Neural-network predictions (not simulated directly).

Crystal  Space group  Theory  Remark  ω_max(Γ) [1/cm]
Cs2HgSSe2V  P-1, #2  ML-DFT-r2SCAN  without LO-TO splitting  420
MgO6SiY2  Cmc21, #36  ML-r2SCAN+U  without LO-TO splitting  941
molybdenum oxytetrafluoride (MoOF4)  P4/n, #85  ML-DFT-r2SCAN  without LO-TO splitting  977
Ac2C3N6  C2/m, #12  ML-DFT-r2SCAN  without LO-TO splitting  2084
S3SiSr  P-421m, #113  ML-r2SCAN+rVV10  without LO-TO splitting  601
barium cyanamide (BaCN2)  Pnma, #62  ML-r2SCAN+rVV10  without LO-TO splitting  2115
Br4Gd3O4U  P3m1, #156  ML-r2SCAN+U  without LO-TO splitting  528
MnRh5Se8  F-43m, #216  ML-DFT-r2SCAN  without LO-TO splitting  259
Al2BeGeN4  I-42m, #121  ML-DFT-r2SCAN  without LO-TO splitting  803
Ca5O12W3  P-62m, #189  ML-DFT-r2SCAN  without LO-TO splitting  826
Ag2RhF6  P21/c  ML-DFT-r2SCAN  without LO-TO splitting  541
barium metaniobate (BaNb2O6)  P-31m, #162  ML-r2SCAN+rVV10  without LO-TO splitting  737
BaGa  Pm-3m, #221  ML-DFT-r2SCAN  without LO-TO splitting  116
HfO2Rb  P1, #1  ML-r2SCAN+U  without LO-TO splitting  690
Hf15O31Sr  P1, #1  ML-DFT-r2SCAN  without LO-TO splitting  789
MgN3NbRa  Cmcm, #63  ML-DFT-r2SCAN  without LO-TO splitting  821